{"compound": "CaSr2As2 (0001)", "space_group": "P-3m1", "method": "ML-DFT-r2SCAN", "γ_surf [J/m^2]": 0.43}
{"compound": "Cu5Si2S (01-18)", "space_group": "R-3m", "method": "ML-vdW-DF3-opt2", "γ_surf [J/m^2]": 0.67}
{"compound": "AuIn2 (111)", "space_group": "Fm-3m", "method": "ML-DFT-r2SCAN", "γ_surf [J/m^2]": 0.62}
{"compound": "Nb2CBi2", "space_group": "Amm2", "system": "(013) surface", "method": "ML-DFT-r2SCAN", "γ_surf [J/m^2]": 0.56}
{"compound": "cadmium titanium oxide (01-12)", "space_group": "R-3", "method": "ML-DFT-r2SCAN", "γ_surf [J/m^2]": 1.03}
{"compound": "Mg2RhCuSn2 (110)", "space_group": "I-42d", "method": "ML-r2SCAN+rVV10", "γ_surf [J/m^2]": 1.22}
{"compound": "K2Tl2P2S6 (010)", "space_group": "C2/m", "method": "ML-r2SCAN+rVV10", "γ_surf [J/m^2]": 0.27}
{"compound": "V2PtN (0001)", "space_group": "R-3m", "method": "ML-DFT-r2SCAN", "γ_surf [J/m^2]": 1.64}
{"compound": "Cr5CoOs2 (0001)", "space_group": "R-3m", "method": "ML-DFT-r2SCAN", "γ_surf [J/m^2]": 2.68}
{"compound": "Ge2NbO6 (11-26)", "space_group": "R-3m", "method": "ML-DFT-r2SCAN", "γ_surf [J/m^2]": 0.49}
{"compound": "Na6Sc9In3Sb2N3 (100)", "space_group": "P-43m", "method": "ML-r2SCAN+rVV10", "γ_surf [J/m^2]": 0.65}
{"compound": "beryllium dinitride (120)", "space_group": "Pnnm", "method": "ML-DFT-r2SCAN", "γ_surf [J/m^2]": 0.83}